Surrogate-model predictions

| formula | symmetry | system | method | result |
|---|---|---|---|---|
| crystalline InGaZnO4, with Ga and Zn ordered in rows | - | Be on Ga's site next to Hf on In's site | ML-predicted HSE06 | equilibrium binding energy at the valence band's top -0.11 eV |
| wurtzite GaN | - | arsenic at a gallium site paired with interstitial lithium | estimated HSE06 | neutral complex dissociation energy 0.4 eV |
| wurtzite AlN | P63mc | P occupying one N site in the first coordination shell of one O atom in place of a host N atom | surrogate HSE06 | binding energy associated with O_N(+1) + P_N(+1) → O_N–P_N(+2) -0.37 eV |
| diamond | - | nearest-neighbor pair of an extra, interstitial Ni atom and Zr substituting for C | surrogate HSE06 | Fermi-level-dependent binding energy at the valence band's top 0.92 eV |
| monoclinic ZrO2 | - | Te substituting for O beside Ge replacing a Zr atom | ML-predicted HSE06 | pair binding energy at total charge +4 1.94 eV |
| 3C-SiC | - | Bi replacing a Si atom paired with S at a Si site | ML-HSE06 | binding energy of the +2 complex -0.28 eV |
| α-Al2O3 | - | O vacancy beside a Sc_Al substitution | ML-estimated HSE06 | binding energy of the pair in charge state -4 1.88 eV |
| zinc-blende GaAs | - | substitutional sulfur on the arsenic sublattice paired with an extra, interstitial gallium atom | estimated HSE06 | charge-conserving binding energy for S_As(+1) + Ga_i(+1) + 2 e⁻ → S_As–Ga_i(0) 0.53 eV |
| silicon | - | interstitial Co next to interstitial Ni | surrogate HSE06 | binding energy (positive if they attract) (Co_i(0) + Ni_i(0) → Co_i–Ni_i(0)) 0.18 eV |
| rhombohedral perovskite LaAlO3 | - | Si_La-Ti_La complex | ML-predicted HSE06 | binding energy of the +3 complex 0.31 eV |
| alpha-quartz SiO2 | P3221 | Fe on Si's site next to a vacancy of Si | surrogate HSE06 | defect-pair binding energy for Fe_Si(+1) + v_Si(0) → Fe_Si–v_Si(+1) 1.86 eV |
| bixbyite In2O3 | Ia-3 | nearest-neighbor pair of lithium at an indium site and an iodine atom occupying an oxygen site | ML-predicted HSE06 | fixed-charge binding energy (q = +1) 3.15 eV |
| β-Si3N4 | P63/m | nearest-neighbor pair of a N vacancy and a S_N substitution | ML-predicted HSE06 | equilibrium binding energy at the conduction band's bottom 0.63 eV |
| zinc-blende InP | - | nearest-neighbor pair of Sr at an In site and substitutional C on the P sublattice | estimated HSE06 | binding energy in the neutral charge state 0.89 eV |
| diamond-cubic Ge | Fd-3m | Ba on Ge's site next to P on Ge's site | ML-HSE06 | binding energy (positive if they attract) (Ba_Ge(-2) + P_Ge(+1) → Ba_Ge–P_Ge(-1)) 1.33 eV |
| monoclinic HfO2 | P21/c | nearest-neighbour configuration of the Be-on-Hf substitution and N occupying one O site | estimated HSE06 | binding energy (attraction positive) for Be_Hf(-1) + N_O(+2) → Be_Hf–N_O(+1) 3.74 eV |